Surrogate-model predictions

crystal & method & remark & result \\
\hline
Fm-3m Al(110) on P21/c SrNb2O6(010) & ML-r2SCAN+rVV10 & this method failed a lab check: work of separation & work per unit area to separate the interface into two free surfaces 1.4 J/m2 \\
HfTe$_{2}$(0001) on a TiS$_{3}$(001) substrate & ML-r2SCAN+rVV10 & this method failed a lab check: work of separation & work per unit area to separate the interface into two free surfaces 0.3 J/m2 \\
Pnma ZrPtGe(100) on Pbcn W2C(010) & ML-r2SCAN+rVV10 & - & work per unit area to separate the interface into two free surfaces 5 J/m2 \\
FeNi$_{3}$(111) on a CeO$_{2}$(111) substrate & ML-r2SCAN+rVV10 & this method failed a lab check: work of separation & work per unit area to separate the interface into two free surfaces 2 J/m2 \\
Cu(100) on an ε-GaSe(0001) substrate & ML-r2SCAN+rVV10 & this method failed a lab check: work of separation & work per unit area to separate the interface into two free surfaces 0.7 J/m2 \\
Ti$_{2}$O(01$\bar{1}$1) on a Pr$_{2}$O$_{2}$S(0001) substrate & ML-r2SCAN+rVV10 & this method failed a lab check: work of separation & work per unit area to separate the interface into two free surfaces 1.6 J/m2 \\
VNi$_{3}$(101) on a HfN(100) substrate & ML-r2SCAN+rVV10 & - & work per unit area to separate the interface into two free surfaces 3.6 J/m2 \\
AuSn$_{4}$(110) on an Au(100) substrate & ML-r2SCAN+rVV10 & - & work per unit area to separate the interface into two free surfaces 1.8 J/m2 \\
P63/mmc Ta2AlC(0001) on F-43m GaAs(111)A & ML-r2SCAN+rVV10 & this method failed a lab check: work of separation & work per unit area to separate the interface into two free surfaces 2.9 J/m2 \\
NbIr(100) on a Gd$_{3}$BiO$_{3}$(100) substrate & ML-r2SCAN+rVV10 & this method failed a lab check: work of separation & work per unit area to separate the interface into two free surfaces 2.9 J/m2 \\
LaCuO$_{2}$(01$\bar{1}$2) on a Ba$_{3}$Nb$_{2}$O$_{8}$(01$\bar{1}$2) substrate & ML-r2SCAN+rVV10 & - & work per unit area to separate the interface into two free surfaces 1.1 J/m2 \\
P-4m2 HgCdTe2(100) [zincblende (110)] on I4/mmm OsAl2(110) & ML-r2SCAN+rVV10 & - & work per unit area to separate the interface into two free surfaces 1.5 J/m2 \\
P63/m Nb3S4(10-10) on P-31m CdAs2O6(10-12) & ML-r2SCAN+rVV10 & this method failed a lab check: work of separation & work per unit area to separate the interface into two free surfaces 1.8 J/m2 \\
Ir(110) on a hexagonal C(0001) substrate & ML-r2SCAN+rVV10 & - & work per unit area to separate the interface into two free surfaces 0.8 J/m2 \\
Fm-3m Na2O(111) on R-3m RbErO2(10-14) & ML-r2SCAN+rVV10 & - & work per unit area to separate the interface into two free surfaces 0.6 J/m2 \\
Sc(0001) on Al-ended V2AlC(0001) (211 MAX structure) & ML-r2SCAN+rVV10 & this method has passed no lab check, and failed one on pairs that react & reversible work per unit area to separate the interface into two free surfaces 3.2 J/m2 \\
P4/mbm Nb3Si2(111) on R-3m Bi2Te3(0001) & ML-r2SCAN+rVV10 & this method failed a lab check: work of separation & work per unit area to separate the interface into two free surfaces 1.9 J/m2 \\
HfH$_{2}$(101) on a TiGe$_{2}$(111) substrate & ML-r2SCAN+rVV10 & - & work per unit area to separate the interface into two free surfaces 2 J/m2 \\
MgAl$_{2}$O$_{4}$(100) on a Si(110) substrate & ML-r2SCAN+rVV10 & - & work per unit area to separate the interface into two free surfaces 2.4 J/m2 \\
Pnnm Pd2B(110) on P-421m BaS3(100) & ML-r2SCAN+rVV10 & this method failed a lab check: work of separation & work per unit area to separate the interface into two free surfaces 1.6 J/m2 \\
Pnma Bi2S3(100) on R-3 TiNb3O6(10-11) & ML-r2SCAN+rVV10 & - & work per unit area to separate the interface into two free surfaces 0.5 J/m2 \\
Fd-3m SrPd2(111) on P63mc ZnO(0001)A & ML-r2SCAN+rVV10 & this method failed a lab check: work of separation & work per unit area to separate the interface into two free surfaces 2.4 J/m2 \\
MgPd(111) on an YCu$_{5}$(10$\bar{1}$0) substrate & ML-r2SCAN+rVV10 & - & work per unit area to separate the interface into two free surfaces 2.8 J/m2 \\
Ti$_{4}$O$_{5}$(100) on a Th$_{2}$N$_{2}$Te(101) substrate & ML-r2SCAN+rVV10 & this method failed a lab check: work of separation & work per unit area to separate the interface into two free surfaces 2 J/m2 \\